formula  symmetry  case  method  remark  result
(001)-oriented BiNiO4 surface  Pm  -  ML-RPBE  -  adsorption energy of H by RPBE -2.0 eV
As2CuMnSr  I-4m2  -  ML-DFT-r2SCAN  -  formation energy -0.8 eV per atom
Al3Sc(111)/Hf-terminated orthorhombic perovskite-structured SrHfO3(101) interface  -  -  ML-r²SCAN+rVV10  this method failed a lab check  work of separation 1.4 J/m²
(0001)-oriented O12Pd6Tc surface  R-3  -  ML-DFT-r2SCAN  -  work function 6.1 eV
sodium antimony hexafluoride (NaSbF6)  R-3  -  ML-DFT-r2SCAN  -  static dielectric constant 4.1
amorphous Fe49Y51  -  -  ML-DFT-r2SCAN  a learned potential made the glass  density 5.3 g/cm³
(001)-oriented As2NiO7Sr surface  P21/c  -  ML-r²SCAN+U  -  ionization energy 7.0 eV
SiAs4Se8  C2  (20-3) surface  ML-r²SCAN+rVV10  -  ionization energy 5.5 eV
AgLaSe3Sr  Cmcm  -  ML-DFT-r2SCAN  -  shear modulus 18 GPa
crystalline SbPd on amorphous HfO2 with 7 O/nm² between them  -  -  ML-DFT-r2SCAN  a learned potential made the glass  unrelaxed work of separation 2.4 J/m²
interface of MgS1−xSex (x = 0.8125) with ZnS1−xTex (x = 0.6875), strained to GaAs (001)  -  -  ML-HSE06 with spin–orbit coupling  this method failed a lab check  electron barrier from the first layer into the second 0.0 eV
AuBi on amorphous Al2O3  -  -  ML-DFT-r2SCAN  a learned potential made the glass  unrelaxed work of separation 0.3 J/m²
Cu2ZnSiO2S2  C2  Cu vacancy  ML-r²SCAN with HSE06 band edges  further charges may be stable  transition level above valence band (0/-1) 0.3 eV
ordered KTe0.5S1.5  P-3  -  ML-r²SCAN+rVV10  -  electron effective mass 1.4 electron masses
ZnSnP2  I-42d  P vacancy  ML-DD-RSH-CAM  further charges may be stable  transition level above valence band (0/-1) 1.0 eV
interface of ZnxCd1−xTe (x = 0.75) with In0.1875Al0.75Ga0.0625As, strained to InP (001)  -  -  ML-HSE06 with spin–orbit coupling  this method failed a lab check  hole barrier from the first layer into the second 0.5 eV
C12H8F2OS  P-1  -  ML-r²SCAN+rVV10  -  bulk modulus 12 GPa
CuO9Sc2Sr4Zn  C2/m  -  ML-DFT-HSE06  -  electronic permittivity 3.9
ordered Rb0.5Na0.5Li3WO5  Cm  temperature: 300  ML-DFT-r2SCAN  -  mean lattice thermal conductivity with one isotope of each element at 300 K by the Boltzmann equation in r2SCAN 2.1 W/(m K)
LiSnMoF6  P-31c  (0001) surface  ML-r²SCAN+U  -  ionization energy 5.8 eV
Be7LiMg3S12Sc  P-1  at 300 K  ML-DFT-r2SCAN  -  isotopically pure lattice thermal conductivity 8 W/(m K)
CsHfN4Re  Pna21  -  ML-DFT-r2SCAN  -  electronic permittivity by r2SCAN 4.6
interface of InxGa1−xAs (x = 0.3125) with AlAs, strained to InP (001)  -  -  ML-HSE06 with spin–orbit coupling  this method failed a lab check  electron barrier from the first layer into the second 0.6 eV
amorphous As32Ge20S48  -  -  ML-DFT-r2SCAN  a learned potential made the glass  static dielectric constant 9
CaHfO3/K0.5Ag0.5NbO3 on BaZr0.75Sn0.25O3(001)  -  -  an ML model of a dielectric-dependent hybrid with spin–orbit coupling  this method failed a lab check  hole barrier from the first layer into the second -0.8 eV
(10-11)-oriented Cl6Cs4Mg surface  R-3c  -  ML-r²SCAN+rVV10  -  surface energy 0.3 J/m²
amorphous Si56Cu20B18P6 oxide  -  -  ML-r²SCAN with HSE06's shift  a learned potential made the glass; this method failed a lab check  predicted Tauc gap 5.0 eV
Im-3m Nb(110) on Fmmm Cs2P3(111), fit 2  -  -  ML-r²SCAN+rVV10 with HSE06 band edges  this method failed a lab check  electron barrier 0.8 eV
FeInO3  P21/c  -  ML-r²SCAN, quasi-harmonic to first order  -  mean linear thermal expansion at 300 K by r2SCAN 8 10⁻⁶/K
Ag2Ge15H12N4O6S  P-4m2  -  ML-r²SCAN+rVV10  -  hole mass 1.8 m_e
(001)-oriented Bi6Li3Rb3S14U surface  P-1  -  ML-r²SCAN+rVV10  -  ionization energy 3.1 eV
(111)-oriented BaBe4Cu surface  F-43m  -  ML-DFT-r2SCAN  -  surface energy 0.5 J/m²